Estimated by a model fitted to DFT

The fluorine–boron complex (F_i–B_C) in 4H-SiC (P63mc, #186) was studied in ML-HSE06, where its binding energy of the complex (positive if bound) for neutral defects equals 3.18 eV.
The rhenium–sodium complex (Re_Mg–Na_Mg) in periclase (MgO) was studied in ML-estimated HSE06, where its binding energy of the complex (positive if bound) for Na_Mg^-1 + Re_Mg^-1 ⇌ (Na_Mg–Re_Mg)^-2 equals -0.33 eV.
The sulfur–aluminum complex (S_F–Al_Ca) in CaF2 (Fm-3m, #225) was studied in surrogate HSE06, where its binding energy of the complex (positive if bound) for Al_Ca^+1 + S_F^+4 ⇌ (Al_Ca–S_F)^+5 equals 0.05 eV.
In on Zr's site next to Ta on Zr's site in monoclinic ZrO2 (P21/c) was studied in ML-estimated HSE06 (remark: shallow levels aren't counted), where its (+1/0) charge transition level above the VBM equals 0.4 eV.